Learned estimates of DFT results for materials that may not exist

Formula & Symmetry & System & Functional & Remark & Result \\
\hline
Sr(111) on RuO₂(110) (rutile type) & - & - & ML-r²SCAN+rVV10 & this method failed a lab check & W_sep 3.4 J/m² \\
Ca-Rh-Zn-Ni compound Ca₂RhZn₃Ni₄ & P4̄m2 & - & ML-r²SCAN & - & formation energy per atom -0.2 eV per atom \\
tetragonal BaHfN₂(001)/orthorhombic RuGa₂(001) interface, lattice match 2 & - & - & ML-r²SCAN+rVV10 with HSE06 band edges & - & hole barrier from BaHfN₂ into RuGa₂ -1.0 eV \\
a-HfGaOxNy (Hf:Ga = 73:27, O:N = 93:7) & - & - & ML-r²SCAN & a learned potential made the glass & DC dielectric constant 18 \\
Co & P63/mmc & dilute Y solute & ML-r²SCAN & - & heat of solution ΔH_sol from the pure element 1.8 eV \\
manganese palladium oxide Mn₄PdO₅ & P4₂/m & - & ML-r²SCAN, quasi-harmonic to first order & - & r²SCAN orientation-averaged coefficient of linear thermal expansion at 300 K 7 10⁻⁶/K \\
a-B₀.₆Hf₀.₄O₁.₇ gate dielectric on Si & - & - & ML-r²SCAN with hybrid band edges & a learned potential made the glass; this method failed a lab check & electron tunneling barrier 2.1 eV \\
MgSiAs2 & I-42d & - & ML-r²SCANh & - & static dielectric constant κ 10 \\
Mg₂Mn₁₀Zn₃Te₂Se₁₃ & C2/m & - & ML-r²SCAN & - & m_h 0.8 m₀ \\
Gd-Cu compound GdCu₆ & Pnma & - & ML-r²SCAN & - & elastic shear modulus 42 GPa \\
V-Hg compound VHg₃ & P6₃/mmc & - & ML-r²SCAN & without LO-TO splitting & highest-frequency Γ mode without LO–TO splitting 174 1/cm \\
interface between Zr₃V and a-HfO₂ & - & - & ML-r²SCAN & a learned potential made the glass & unrelaxed interfacial separation energy per unit area 3.8 J/m² \\